ML estimates for known or invented materials.

1. Y2FeGe6 (yttrium iron germanide) (space group P3): ML-r2SCAN rigidity modulus 46.3 GPa
2. Li2CuMo9Se9 (lithium copper molybdenum selenide) (space group R-3m): ML-r2SCAN+rVV10 (remark: without LO-TO splitting) maximum zone-center phonon frequency (no LO-TO splitting) 361 cm^-1
3. ZnxCd1−xSe (x = 0.1875)/InxGa1−xAs (x = 0.375), pseudomorphic on Zn0.25Cd0.75Se(001): ML-HSE06 + spin-orbit coupling (remark: this method failed a lab check) valence band discontinuity ΔE_v (positive if higher in Zn0.1875Cd0.8125Se) -0.89 eV
4. amorphous Sr0.58Si0.29Al0.13OxNy (N/(N+O) = 0.37): ML-r2SCAN (remark: a learned potential made the glass) predicted band gap E_g including band-tail states 2.30 eV
5. Fe(100)/1L GaS junction: ML-r2SCAN+rVV10 unrelaxed interfacial cleavage energy 1.95 J m-2
6. amorphous Zr34N47Ta13Si6: ML-r2SCAN (remark: a learned potential made the glass; the modulus is about 15% above a fully relaxed glass's) Young's modulus E 186 GPa
7. intermetallic Cs3Hg8 (space group P1): ML-r2SCAN E_form -0.25 eV atom⁻¹
8. MgCdBe2Te4 (space group I-4), at 300 K: ML-r2SCAN+rVV10 lattice thermal conductivity κ_l in the absence of isotopic disorder 8.3 W m⁻¹ K⁻¹